a-CaO–SiO₂–B₂O₃–Al₂O₃ (45.4 mol% CaO, 31.9 mol% SiO₂, 12.9 mol% B₂O₃, 9.8 mol% Al₂O₃) by ML-r2SCAN with HSE06's shift (remark: a learned potential made the glass; this method failed a lab check) -> predicted Tauc-plot optical bandgap 6.40 eV
amorphous Hf48Nb26Al15La11 oxide by ML-r2SCAN with HSE06's shift (remark: a learned potential made the glass; this method failed a lab check) -> predicted Tauc-plot optical bandgap 4.48 eV
amorphous Zn15Ge13Sb8Se64 by ML-r2SCAN with HSE06's shift (remark: a learned potential made the glass; this method failed a lab check) -> predicted Tauc-plot optical bandgap 1.67 eV
a-SiO₂–Al₂O₃–B₂O₃–ZnO (55.6 mol% SiO₂, 18.5 mol% Al₂O₃, 13.9 mol% B₂O₃, 11.9 mol% ZnO) by ML-r2SCAN with HSE06's shift (remark: a learned potential made the glass; this method failed a lab check) -> predicted Tauc-plot optical bandgap 5.83 eV
a-Ge₃₄As₂₄Se₄₂ (at.%) by ML-r2SCAN with HSE06's shift (remark: a learned potential made the glass; this method failed a lab check) -> predicted Tauc-plot optical bandgap 1.02 eV
a-Ge₃₅Te₅₃S₁₂ (at.%) by ML-r2SCAN with HSE06's shift (remark: a learned potential made the glass; this method failed a lab check) -> predicted Tauc-plot optical bandgap 0.56 eV
a-In₄₂Si₂₂As₁₀Te₂₆ (at.%) by ML-r2SCAN with HSE06's shift (remark: a learned potential made the glass; this method failed a lab check) -> predicted Tauc-plot optical bandgap 0.51 eV
amorphous Hf67Si20Ta13 oxide by ML-r2SCAN with HSE06's shift (remark: a learned potential made the glass; this method failed a lab check) -> predicted Tauc-plot optical bandgap 5.19 eV
a-Al₀.₆₅Hf₀.₂₄Si₀.₁₁O₀.₆₇N₀.₆₇ by ML-r2SCAN with HSE06's shift (remark: a learned potential made the glass; this method failed a lab check) -> predicted Tauc-plot optical bandgap 4.08 eV
a-Si₀.₅₆Mg₀.₄₄O₀.₈₆N₀.₄₆ by ML-r2SCAN with HSE06's shift (remark: a learned potential made the glass; this method failed a lab check) -> predicted Tauc-plot optical bandgap 5.03 eV
a-Bi₂₀As₅₄S₂₆ (at.%) by ML-r2SCAN with HSE06's shift (remark: a learned potential made the glass; this method failed a lab check) -> predicted Tauc-plot optical bandgap 0.92 eV
a-Ga₃₄Se₆₆ (at.%) by ML-r2SCAN with HSE06's shift (remark: a learned potential made the glass; this method failed a lab check) -> predicted Tauc-plot optical bandgap 1.64 eV
a-SiO₂–B₂O₃–GeO₂ (55.3 mol% SiO₂, 25.8 mol% B₂O₃, 18.9 mol% GeO₂) by ML-r2SCAN with HSE06's shift (remark: a learned potential made the glass; this method failed a lab check) -> predicted Tauc-plot optical bandgap 6.54 eV
a-SiO₂–B₂O₃–La₂O₃ (63.9 mol% SiO₂, 20.4 mol% B₂O₃, 15.6 mol% La₂O₃) by ML-r2SCAN with HSE06's shift (remark: a learned potential made the glass; this method failed a lab check) -> predicted Tauc-plot optical bandgap 6.60 eV
a-TeO₂-HfO₂ (molar ratio 73:27) by ML-r2SCAN with HSE06's shift (remark: a learned potential made the glass; this method failed a lab check) -> predicted Tauc-plot optical bandgap 3.71 eV
amorphous Hf93Te5Ge2 oxide by ML-r2SCAN with HSE06's shift (remark: a learned potential made the glass; this method failed a lab check) -> predicted Tauc-plot optical bandgap 4.91 eV
a-In₂₉Ge₁₃Se₅₈ (at.%) by ML-r2SCAN with HSE06's shift (remark: a learned potential made the glass; this method failed a lab check) -> predicted Tauc-plot optical bandgap 1.38 eV
a-Al₂O₃–ZrO₂–MgO (61.3 mol% Al₂O₃, 30.6 mol% ZrO₂, 8.1 mol% MgO) by ML-r2SCAN with HSE06's shift (remark: a learned potential made the glass; this method failed a lab check) -> predicted Tauc-plot optical bandgap 5.59 eV
a-ZrO₂–HfO₂–Nb₂O₅ (61.9 mol% ZrO₂, 27.6 mol% HfO₂, 10.5 mol% Nb₂O₅) by ML-r2SCAN with HSE06's shift (remark: a learned potential made the glass; this method failed a lab check) -> predicted Tauc-plot optical bandgap 4.45 eV
a-La₂O₃–Ga₂O₃–BaO (45.5 mol% La₂O₃, 36.4 mol% Ga₂O₃, 18.2 mol% BaO) by ML-r2SCAN with HSE06's shift (remark: a learned potential made the glass; this method failed a lab check) -> predicted Tauc-plot optical bandgap 4.70 eV
amorphous Al66Mg31Hf3 oxide by ML-r2SCAN with HSE06's shift (remark: a learned potential made the glass; this method failed a lab check) -> predicted Tauc-plot optical bandgap 5.32 eV
amorphous Ge12Sb29As42Te17 by ML-r2SCAN with HSE06's shift (remark: a learned potential made the glass; this method failed a lab check) -> predicted Tauc-plot optical bandgap 0.40 eV
a-Lu₂O₃–HfO₂ (52.7 mol% Lu₂O₃, 47.3 mol% HfO₂) by ML-r2SCAN with HSE06's shift (remark: a learned potential made the glass; this method failed a lab check) -> predicted Tauc-plot optical bandgap 5.33 eV
a-Bi₃₇Ge₇Sb₃₃S₂₃ (at.%) by ML-r2SCAN with HSE06's shift (remark: a learned potential made the glass; this method failed a lab check) -> predicted Tauc-plot optical bandgap 0.50 eV